Machine-learning estimates, not calculations

zinc-blende GaAs, nearest-neighbor pair of K in place of one Ga atom and Cu at a Ga site | estimated HSE06 | neutral complex dissociation energy 0.66 eV
4H-SiC, single F atom replacing C and a single Te atom replacing C on neighbouring sites | ML-predicted HSE06 | neutral complex dissociation energy 1.87 eV
bixbyite In2O3, one Sc atom in place of a host In atom in the first coordination shell of interstitial H | estimated HSE06 | binding energy for Sc_In(0) + H_i(+1) → Sc_In–H_i(+1) 0.17 eV
wurtzite AlN, In on Al's site next to S on N's site | estimated HSE06 | pair binding energy (In_Al(0) + S_N(+1) → In_Al–S_N(+1)) -0.08 eV